Machine-learning estimates, not calculations

A defect pair of Hf-site Fe and Hf-site Sn in baddeleyite-type HfO2 was studied in ML-predicted HSE06 (remark: shallow levels aren't counted), where its (-1/0) thermodynamic transition level below the conduction band edge equals 4.55 eV.
A defect pair of Ga-site Ge and Ga-site Zr in cubic GaP was studied in estimated HSE06 (remark: shallow levels aren't counted), where its (0/+1) thermodynamic transition level below the conduction band edge equals 0.47 eV.
A defect pair of Y-site La and Y-site Sn in cubic Y2O3 was studied in surrogate HSE06 (remark: shallow levels aren't counted), where its (+1/+2) thermodynamic transition level below the conduction band edge equals 5.4 eV.
A defect pair of Ge-site Ga and a F interstitial in argutite (GeO2) was studied in ML-HSE06 (remark: shallow levels aren't counted), where its (0/+1) thermodynamic transition level below the conduction band edge equals 3.66 eV.